{"compound": "Al6Ga4Ni2PtRh9", "space_group": "P4/mmm", "method": "ML-r²SCAN", "ε_2 at 2 eV excluding the intraband (Drude) term": 17}
{"compound": "Fr2TiTe3O12", "space_group": "R-3m", "method": "ML-r²SCAN", "m_e* along c [mₑ]": 0.5}
{"compound": "Mn4MgSn", "space_group": "F-43m", "method": "ML-r²SCAN", "T_vis of a 10 nm film [%]": 25}
{"compound": "film of LaB6(111) (Pm-3m) on AlInAs2(001) (P-4m2) [zincblende (100)]", "method": "ML-r²SCAN+rVV10", "shortest interatomic distance across the interface [Å]": 2.3}